# Approximate values from a learned model for known or invented materials

Crystal & Space group & Case & Theory & Remark & Result \\
\hline
CeGaMn & Pnma & (100) surface & ML-r2SCAN & - & WF 2.7 eV \\
ScNi$_2$/H-terminated diamond (100) contact & - & - & ML-r2SCAN & - & interface energy 2.0 J/m2 \\
Al$_2$Au$_3$Ga$_4$Mn$_3$Pt$_6$ & P4mm & - & ML-r2SCAN & - & formation energy from the elements -0.6 eV per atom \\
Si-La-O-N glass (cation ratio Si:La = 82:18, N/(N+O) = 0.07) & - & - & ML-r2SCAN & a learned potential made the glass & ΔE$_{form}$ -2.9 eV per atom \\
Li2TiN2 & P42/nmc & neutral Ti vacancy, Ti-rich & ML-r2SCAN & - & E$_f$ 9.1 eV \\
Br$_6$RaTh & P$\bar{6}$ & - & ML-r2SCAN+rVV10 & - & shear modulus 13 GPa \\
SrSn$_{0.25}$Zr$_{0.75}$O$_3$/CaTi$_{0.25}$Zr$_{0.75}$O$_3$ heterostructure, (001) orientation, at the in-plane lattice constant of NdScO$_3$ & - & - & an ML model of a dielectric-dependent hybrid+SOC & this method failed a lab check & CBM of CaZr$_{0.75}$Ti$_{0.25}$O$_3$ relative to SrZr$_{0.75}$Sn$_{0.25}$O$_3$ -1.2 eV \\
Pm-3m TiRu(110) on P2/c Lu2WO6(001) & - & - & ML-r2SCAN+rVV10 & this method failed a lab check & W$_{sep}$ 2.6 J/m2 \\
InSeY & R$\bar{3}$m & - & ML-r2SCAN+rVV10 & without LO-TO splitting & ω$_{max}$(Γ) 197 1/cm \\
P6/mmm LaCu$_2$ (10$\bar{1}$0)/I4/mmm Ba$_4$Sb$_2$O (001) & - & - & ML-r2SCAN+rVV10 & this method failed a lab check & W$_{sep}$ 1.2 J/m2 \\
ErSiTa & P4/nmm & - & ML-r2SCAN & - & electron-phonon resistivity at 300 K 28 μΩ cm \\
CaGa$_3$Pd$_4$ & R$\bar{3}$c & - & ML-r2SCAN & - & K$_0$ 107 GPa \\
PdY$_3$Zn & Fmmm & - & ML-r2SCAN & - & K$_0$ 64 GPa \\
Co$_2$Fe$_2$Mg$_2$TiZr & P$\bar{4}$m2 & - & ML-r2SCAN & - & Drude plasma energy ħΩ_p 2.8 eV \\
LuMoN$_2$ & C2/m & - & ML-r2SCAN & - & estimated band gap 0.0 eV \\
BaCaSn₂O₆ & P31m & O vacancy (V_O), under the most favorable growth conditions for the defect & ML-r2SCAN with HSE06 band edges & further charges may be stable & midgap formation energy 0.0 eV \\
Cl$_6$IrLiNa & P312 & - & ML-r2SCAN+rVV10 & - & electron effective mass 10 mₑ \\
amorphous Lu55Hf45 oxynitride with 50% N & - & - & ML-r2SCAN+rVV10 & a learned potential made the glass & per-atom formation energy -2.7 eV per atom \\
Cl$_3$In & Pm$\bar{3}$m & - & ML-r2SCAN+U & - & effective mass (holes) 2.0 mₑ \\
Pt(111) on SiO2(0001) (quartz structure) & - & - & ML-r2SCAN+rVV10 with HSE06 band edges & - & Schottky barrier to the conduction band 3.5 eV \\
GeHfNi$_2$ & Fm$\bar{3}$m & (111) surface & ML-PBEsol & - & WF 4.9 eV \\
Cd0.25Mg0.75Se/Al0.4375Ga0.5625As0.3125Sb0.6875 on InP(001) & - & - & ML-HSE06+SOC & this method failed a lab check & VBM of Cd$_{0.25}$Mg$_{0.75}$Se relative to Al$_{0.4375}$Ga$_{0.5625}$As$_{0.3125}$Sb$_{0.6875}$ -2.0 eV \\
a-HfSiO$_4$ covered by crystalline Co$_3$Ru & - & - & ML-r2SCAN & a learned potential made the glass; this method failed a lab check & effective gate work function φ$_m$,eff 4.8 eV \\
Gd$_8$Mo$_3$O$_{48}$S$_9$ & R3 & - & ML-HSE06 & - & static dielectric constant ε$_0$ 7 \\